Estimates from a network trained on simulations for materials that may not exist (not first-principles results)

1. (101)-oriented ReNa$_3$C$_{16}$ surface (space group I4/m): ML-GGA-PBEsol work function 3.70 eV